Approximate values from a learned model for possibly hypothetical materials.

Formula; Symmetry; System; Theory; Remark; Result
triclinic FeCr2GeO6; P1; calculated at 300 K; ML-r²SCAN+U; -; isotopically pure lattice thermal conductivity 14.1 W/(m K)
MgGeAs2(001) on top of Zn2SnO4(100) [spinel (110)]; -; -; ML-r²SCAN+rVV10; this method failed a lab check; work per unit area to separate the interface into two free surfaces 1.80 J/m²